Estimates for ideal, clean interfaces

Compound, Functional, Remark, Work of interfacial separation [J/m²]
Ni3B(010)/RuAl(110), surrogate r²SCAN+rVV10, -, 4.97
WB(112)/KCl(100), surrogate r²SCAN+rVV10, this method failed a lab check: work of separation, 0.6
Fm-3m TiN(100) on Pm-3n V3Sb(100), surrogate r²SCAN+rVV10, -, 2.82
P4/nmm InBi(102) on Pnma Co2Si(001), surrogate r²SCAN+rVV10, -, 1.88
BaHBr(001)/Y2Ti2O7(100), surrogate r²SCAN+rVV10, -, 0.52
Mg4Nb2O9(0001)/Na3P(10-10), surrogate r²SCAN+rVV10, -, 1.63
Ta2Si(101)/CuBSe2(101), surrogate r²SCAN+rVV10, this method failed a lab check: work of separation, 2.39
AgTaF6(001)/SrSe(100), surrogate r²SCAN+rVV10, -, 0.87